Learned estimates of DFT results for possibly hypothetical materials (not first-principles results):

ML-r2SCAN+rVV10 run on a-Si21B30C49 (at.%, density 2.628 g/cm³) (remark: a learned potential made the glass; the potential biases the coordination) finished: average atomic coordination = 4
ML-r2SCAN+rVV10 run on a-Ga45Te26Se29 (at.%) (remark: a learned potential made the glass) finished: average atomic coordination = 3
ML-r2SCAN run on a-Fe64Co16O20 (at.%) (remark: a learned potential made the glass) finished: average atomic coordination = 11
ML-r2SCAN+rVV10 run on amorphous Ge26Sb15Ta59 (remark: a learned potential made the glass) finished: average atomic coordination = 11
ML-r2SCAN+rVV10 run on amorphous B45C55 at 2.263 g/cm³ (remark: a learned potential made the glass; the potential biases the coordination) finished: average atomic coordination = 4
ML-r2SCAN+rVV10 run on amorphous As38La8Ge13Se41 (remark: a learned potential made the glass) finished: average atomic coordination = 3
ML-r2SCAN+rVV10 run on a-Zr9C86N5 (at.%, density 3.321 g/cm³) (remark: a learned potential made the glass; the potential biases the coordination) finished: average atomic coordination = 4
ML-r2SCAN+rVV10 run on a-La3Si78H19 (at.%, density 2.265 g/cm³) (remark: a learned potential made the glass; the potential biases the coordination) finished: average atomic coordination = 4
ML-r2SCAN+rVV10 run on a-Ge29Se62S9 (at.%) (remark: a learned potential made the glass) finished: average atomic coordination = 3
ML-r2SCAN run on amorphous W83Pt11Al6 alloy (at.%) (remark: a learned potential made the glass) finished: average atomic coordination = 13
ML-r2SCAN run on amorphous Zr56Hf31Si8B5 (remark: a learned potential made the glass) finished: average atomic coordination = 12
ML-r2SCAN+rVV10 run on a-Ge17Sb14Se69 (at.%) (remark: a learned potential made the glass) finished: average atomic coordination = 2
ML-r2SCAN+rVV10 run on a-Ge51Sb14Se35 (at.%) (remark: a learned potential made the glass) finished: average atomic coordination = 3
ML-r2SCAN run on amorphous Ni59Fe17Y15Ta9 alloy (at.%) (remark: a learned potential made the glass) finished: average atomic coordination = 12
ML-r2SCAN+rVV10 run on a-Ge9Si13As15S63 (at.%) (remark: a learned potential made the glass) finished: average atomic coordination = 3
ML-r2SCAN+rVV10 run on amorphous Ge33Se49Te13S5 (remark: a learned potential made the glass) finished: average atomic coordination = 3
ML-r2SCAN+rVV10 run on a-W34P9Se29S28 (at.%) (remark: a learned potential made the glass) finished: average atomic coordination = 5
ML-r2SCAN run on amorphous Fe51Ni41Hf8 alloy (at.%) (remark: a learned potential made the glass) finished: average atomic coordination = 12
ML-r2SCAN+rVV10 run on a-Sb23Te49S28 (at.%) (remark: a learned potential made the glass) finished: average atomic coordination = 2
ML-r2SCAN+rVV10 run on amorphous Sb36Si8Se56 (remark: a learned potential made the glass) finished: average atomic coordination = 3
ML-r2SCAN run on amorphous Ca73Co14Mo8Hf5 alloy (at.%) (remark: a learned potential made the glass) finished: average atomic coordination = 12
ML-r2SCAN run on amorphous La60Ca30Ti10 (remark: a learned potential made the glass) finished: average atomic coordination = 12
ML-r2SCAN+rVV10 run on a-Sb62Te11Se27 (at.%) (remark: a learned potential made the glass) finished: average atomic coordination = 3
ML-r2SCAN run on amorphous Co54Nb23Ba10Si13 alloy (at.%) (remark: a learned potential made the glass) finished: average atomic coordination = 12